ML estimates (not simulated directly)

Ti3N4 in P63/m by ML-r²SCAN => mean lattice thermal conductivity with one isotope of each element at 300 K by the Boltzmann equation in r2SCAN 14.3 W/(m K)
monolayer ZrS2 on Re(10-10) by ML-r²SCAN+rVV10 => unrelaxed work of separation 2.69 J/m²
Nb6Te5Se5 in Pmm2 by ML-r²SCAN+rVV10 => plasma frequency 1.34 eV
Sr2ZrN3(001) surface in P-1, from the bulk band edges by ML-HSE06 => ionization energy 3.20 eV
ZrO2-terminated BaZrO3 (001)–Fe (110) interface by ML-r²SCAN+rVV10 (remark: this method failed a lab check) => work of separation 1.54 J/m²
RuGa/α-Ga2O3 (0001) Schottky contact by ML-r²SCAN => interface energy 1.43 J/m²
melt-quenched amorphous 45GeO2·33TiO2·22SiO2 by ML-r²SCAN with HSE06's shift (remark: a learned potential made the glass; this method failed a lab check) => estimated Tauc gap 4.75 eV
Rh2Te2IBr in Cm by ML-HSE06 => estimated band gap 1.17 eV
La3Au on amorphous ZrO2 with 4.5 O/nm² between them by ML-r²SCAN (remark: a learned potential made the glass; this method failed a lab check) => effective work function 3.50 eV
amorphous Si69Sb23B8 oxide by ML-r²SCAN+rVV10 (remark: a learned potential made the glass) => density 3.00 g/cm³
C9H6CoN8O2 in C2 by ML-r²SCAN+rVV10 (remark: without LO-TO splitting) => highest zone-center phonon 3330 cm⁻¹
Sc2(SeO3)3 in P63/m, Vac_O migration, ion charge: -2, path: the easiest by ML-r²SCAN on a learned potential's paths => migration barrier 0.52 eV
CaSnO3/Sr0.5Pb0.5Hf0.75Sn0.25O3 on CaZrO3(001) by an ML model of a dielectric-dependent hybrid with spin–orbit coupling (remark: this method failed a lab check) => electron barrier from the first layer into the second 0.81 eV
YCuMnTe3 in Cmcm, interstitial Li by ML-HSE06 (remark: further charges may be stable) => transition level above valence band (+1/0) 1.10 eV
Ca3In6CuPt2 in C2/m by ML-r²SCAN => phonon-limited resistivity at 300 K 21.0 μΩ cm
CsZnSb in P63/mmc by ML-r²SCAN and r²SCAN+rVV10 => electronic permittivity 9.0
Cu2BeSnSe4 in I-4, In on Sn's site by ML-HSE06 (remark: further charges may be stable) => transition level above valence band (0/-1) 0.04 eV
melt-quenched amorphous Si46C12N19H23 (2.713 g/cc) by ML-r²SCAN+rVV10 (remark: a learned potential made the glass) => Young's modulus 185 GPa
Y2ScNbO7 in Imma by ML-r²SCAN => estimated band gap 3.18 eV
MgInGaO4 in P-4, at 300 K by ML-r²SCAN => isotopically pure lattice thermal conductivity 20.3 W/(m K)
amorphous Al48Hf40Au12 oxynitride with 20% N by ML-r²SCAN+rVV10 (remark: a learned potential made the glass) => formation energy -2.89 eV/atom
Ti6Ga9Mo4N(110) surface in Pm-3m by ML-r²SCAN => work function 4.20 eV
Ir3Ta/amorphous HfO2 stack, interfacial oxygen 7 nm⁻² by ML-r²SCAN (remark: a learned potential made the glass) => unrelaxed work of separation 3.17 J/m²
a-SiO2/a-HfO2 (oxide layer: 75% Y + 25% In) by ML-r²SCAN (remark: a learned potential made the glass; this method failed a lab check; the HfO2 is largely crystalline) => threshold shift -0.330 V